Estimates for ideal, clean interfaces

- P4$_{2}$/mnm Ti$_{2}$N(110)/P6$_{3}$/mmc Tm(10$\bar{1}$0): surrogate r²SCAN+rVV10 work of separation per unit area 2.91 J m⁻²